Estimates, from a fitted model

The ML-estimated elastic constant C44 of Zr2B3Br2N5 takes the value 14.7 GPa.